Surrogate-model predictions

formula; method; remark; W_sep [J/m²]
CrB-type TaB(010) on orthorhombic CrB(010); ML-estimated r2SCAN+rVV10; -; 5.9
tetragonal SrGa4(101) on cubic CsH(100); ML-estimated r2SCAN+rVV10; this method failed a lab check: work of separation; 0.8
cubic YPo(100) on cubic Y2Ti2O7(100); ML-estimated r2SCAN+rVV10; this method failed a lab check: work of separation; 1.2
TiN(001) on Pd-ended PdCoO2(0001); ML-estimated r2SCAN+rVV10; this method has passed no lab check, and failed one on pairs that react; 3.1
Ti(0001) on WB(110); ML-estimated r2SCAN+rVV10; this method has passed no lab check, and failed one on pairs that react; 5.1
bcc K(110) on CsCl-type PrCd(110); ML-estimated r2SCAN+rVV10; -; 0.7
rutile RuO2(110) on trigonal BaMg2As2(0001); ML-estimated r2SCAN+rVV10; this method failed a lab check: work of separation; 1.8
Pm-3m LaZn(110) on P63/mmc Dy(0001); ML-estimated r2SCAN+rVV10; -; 2
Ca(001) on ZrN(110); ML-estimated r2SCAN+rVV10; this method has passed no lab check, and failed one on pairs that react; 2.4
hexagonal YGa2(10-11) on tetragonal AgInS2(110); ML-estimated r2SCAN+rVV10; this method failed a lab check: work of separation; 1.5
Cu(111) on polar orthorhombic hafnia-structured HfO2(210); ML-estimated r2SCAN+rVV10; this method failed a lab check: a work of adhesion's change between two substrates; 1.2
F-43m InSb(100) on R3m MoS2(0001); ML-estimated r2SCAN+rVV10; -; 0.3
P6/mmm MgB2(10-11) on Fm-3m ScSb(100); ML-estimated r2SCAN+rVV10; -; 1.5
tetragonal Sn(110) on monoclinic As2Se3(010); ML-estimated r2SCAN+rVV10; this method failed a lab check: work of separation; 0.4
trigonal Ti2O(10-10) on hcp Lu(10-11); ML-estimated r2SCAN+rVV10; -; 3.4
Zn(0001) on ZnAl2O4(001); ML-estimated r2SCAN+rVV10; this method failed a lab check: a work of adhesion's change between two substrates; 0.5